SrHf0.25Ge0.75O3/K0.5Ag0.5Ta0.25Nb0.75O3 on Ba0.5Pb0.5SnO3(001) / an ML model of a dielectric-dependent hybrid + spin-orbit coupling (remark: this method failed a lab check) / hole barrier from the first layer into the second layer: -0.2 eV
junction between LaGaO3 and La0.5Y0.5Al0.25Sc0.75O3 grown on BiAl0.5Y0.5O3(001) / an ML model of a dielectric-dependent hybrid + spin-orbit coupling (remark: this method failed a lab check) / hole barrier from the first layer into the second layer: -0.1 eV